Within ML-r2SCAN, a-Al2O3 covered by Ti3V (remark: a learned potential made the glass; this method failed a lab check) is found to have an effective work function of 3.70 eV.
a-Al2O3 covered by crystalline PtMoN2, with 2 O/nm² at the interface was studied in ML-r2SCAN (remark: a learned potential made the glass; this method failed a lab check), where its effective work function equals 4.77 eV.
a-HfO2 covered by crystalline Ru3Si, with 4.5 O/nm² at the interface was studied in ML-r2SCAN (remark: a learned potential made the glass; this method failed a lab check), where its effective work function equals 4.92 eV.
Within ML-r2SCAN, a-Al2O3 covered by Cr3Ag (remark: a learned potential made the glass; this method failed a lab check) is found to have an effective work function of 4.01 eV.